formula, symmetry, case, functional, remark, result
"amorphous SiSrOxNy (Si:Sr = 80:20, O:N = 82:18)", -, -, ML-r²SCAN, a learned potential made the glass, formation energy -2.6 eV/atom
Ag4Zn5Al2, P2/m, -, ML-r²SCAN, -, plasma frequency 6.1 eV
MgTiN2, R-3m, "(10-14) face, from the bulk band edges", ML-HSE06, -, ionization energy 4.6 eV
Ca3SnO4, Pbcn, -, ML-r²SCAN, -, mean electron effective mass 0.6 m_e
amorphous Sb96Sr4 oxide, -, -, ML-r²SCAN+rVV10, a learned potential made the glass, formation energy -1.5 eV/atom
K6LiGaI2Br2, Immm, -, ML-r²SCAN+rVV10, -, mean electron effective mass 0.6 m_e
Rh2O3, Pbcn, N on O's site, ML-HSE06, further charges may be stable, transition level above valence band (0/-1) 1.0 eV
Ca2SiO3(OH)2, Pbca, -, ML-r²SCAN, -, mean electron effective mass 0.5 m_e